Estimates, from a fitted model

# ML-estimated band gap [eV]; ML-estimated bulk modulus [GPa]; ML-estimated volume per atom [Å³ per atom]
Al7 Cd4 Rb1 Se15 | 2.89 35 26.3
K₃NaSn₃S₀.₄Se₇.₆ | 2.18 16 30.5
AgAl0.75Ga0.25S2 | 3.12 69 21.0
In2 Pb1 Se6 Si1 | 1.79 32 26.8
Cs2Cu2SnSe4 | 1.68 23 29.3
CuGa₀.₁₂In₀.₈₈Se₂ | 1.07 57 24.0
CsPbI0.56Br2.44 | 2.28 14 40.1
Ga4SnS0.02O7.98 | 4.41 160 11.34
Ce1 P2 Tl1 | 0.76 67 25.0
K2Ti3O7 | 3.37 100 13.65
Lu₀.₄Er₀.₆VO₄ | 3.65 140 13.06
GeV₃.₄Ta₀.₆S₈ | 0.33 75 17.81
Ca2BeN2 | 2.21 90 14.68
Zr₀.₄Sn₀.₆O₂ | 4.50 200 11.95
Be1 Ga2 O4 | 5.65 210 9.24
La4 S4 Te3 | 1.27 56 28.3